Estimates from a network trained on simulations for known or invented materials (not simulated directly)

Formula  Method  Remark  Young's modulus [GPa]
amorphous Ti0.67Bi0.29In0.04O1.83  ML-r2SCAN+rVV10  a learned potential made the glass  94